compound & space group & method & static dielectric constant \\
\hline
BiMg$_{2}$InN$_{4}$ & Pmn2$_{1}$ & ML-r2SCAN & 12 \\
Ca$_{2}$GdGaO$_{5}$ & P2$_{1}$ & ML-r2SCAN & 16 \\
Mg3CdTe4 & I-42m & ML-r2SCAN & 8 \\
Y$_{2}$Al$_{3}$GaB$_{6}$O$_{18}$ & P6$_{5}$ & ML-r2SCAN & 10 \\